Estimates, from a fitted model

# ML-estimated heat of formation [eV/atom]
Li2HfO3 (lithium metahafnate): -3.09
ReY3S8: -1.64
CuAl2Cd: -0.10
LiBrO3: -0.74
ReBr4: -0.47
NdRbF4: -3.96
Pb0.83Bi0.17: -0.04
CoBi2O4: -1.28
TbBrO: -3.27
Al2LiSe4: -1.16
Bi2Sn3Te6: -0.30
Si2Tc: -0.42
NiYSb3: -0.64
PtBr4 (platinum tetrabromide): -0.36
Y5Rh2 (C2/c): -0.59
Co3As: -0.14